Machine-learning estimates, not calculations

Formula; Method; Remark; Work of separation [J/m²]
film of Mg(101̄0) (P6₃/mmc) on Ga₂O₃(101̄1) (R3̄c); ML-predicted r2SCAN+rVV10; this method failed a lab check: work of separation; 2.43
Cr(110)/Li₂O(110) stack; ML-predicted r2SCAN+rVV10; this method failed a lab check: a work of adhesion's change between two substrates; 1.71